Machine-learning estimates, not calculations

- scandium trialuminide (110) [Pm-3m]/magnesium oxide (100) [Fm-3m]: ML-estimated r2SCAN+rVV10 (remark: this method failed a lab check: work of separation) work of separation per unit area 0.97 J/m2